Estimated by a model fitted to DFT

Formula, Method, Remark, Work of separation [J/m²]
Pnma NiSi(011) on Fm-3m ZrC(100), ML-estimated r²SCAN+rVV10, -, 2.69
CdP2(110) with an YTaO4(001) overlayer, ML-estimated r²SCAN+rVV10, -, 0.67
Nb(110) with a HfRu(111) overlayer, ML-estimated r²SCAN+rVV10, -, 4.56
Ti-ended 211 MAX-structured Ti2SC(0001) with a Rh(111) overlayer, ML-estimated r²SCAN+rVV10, "this method has passed no lab check, and failed one on pairs that react", 5.84
Mg2SiO4(100) with a Lu(0001) overlayer, ML-estimated r²SCAN+rVV10, this method failed a lab check: work of separation, 1.49
IrO2(110) with a Re(0001) overlayer, ML-estimated r²SCAN+rVV10, -, 3.26
hexagonal ZnS(10-10) with a PaIr3(110) overlayer, ML-estimated r²SCAN+rVV10, this method failed a lab check: work of separation, 2
LaZn(110) with a Bi2Ir2O7(110) overlayer, ML-estimated r²SCAN+rVV10, -, 3.9
P63/mcm Ti5Si3(0001) on Pm-3m Ba3SnO(111), ML-estimated r²SCAN+rVV10, -, 2.1
BAs(111)B with a SrZnO2(100) overlayer, ML-estimated r²SCAN+rVV10, -, 1.16
Pm-3m TiIr3(110) on Fm-3m Cu(111), ML-estimated r²SCAN+rVV10, -, 3.88
ScF3(110) with a SrTiO3(100) overlayer, ML-estimated r²SCAN+rVV10, -, 1.05
Ti3InN(110) with a Pd7Se4(010) overlayer, ML-estimated r²SCAN+rVV10, -, 4.24
Sb2TeSe2(0001) with a RuB2(100) overlayer, ML-estimated r²SCAN+rVV10, this method failed a lab check: work of separation, 0.79
P63/mmc Nd(0001) on C2/m Zn2V2O7(021), ML-estimated r²SCAN+rVV10, this method failed a lab check: work of separation, 2.79
Ni3Sn4(001) with a TaNi2(001) overlayer, ML-estimated r²SCAN+rVV10, -, 3.15
NbSi2(10-10) with a WC(10-10) overlayer, ML-estimated r²SCAN+rVV10, -, 3.58
V-ended A15-structured V3Si(111) with a Mo(110) overlayer, ML-estimated r²SCAN+rVV10, "this method has passed no lab check, and failed one on pairs that react", 4.84
CaZn2As2(10-11) with an YCuS2(100) overlayer, ML-estimated r²SCAN+rVV10, -, 0.55
SnSe(010) (Cmcm) with a Rb2O(111) overlayer, ML-estimated r²SCAN+rVV10, -, 0.34
Fm-3m CeO2(111) on Cmc21 Rb2S3(110), ML-estimated r²SCAN+rVV10, -, 0.39
IrF3(10-14) with a Ga(111) overlayer, ML-estimated r²SCAN+rVV10, this method failed a lab check: work of separation, 2.9
tetragonal PbTiO3(100) with a perovskite CaSnO3(010) overlayer, ML-estimated r²SCAN+rVV10, -, 2.85
Fd-3m NdPt2(100) on I4/mmm TiGa3(101), ML-estimated r²SCAN+rVV10, -, 3.19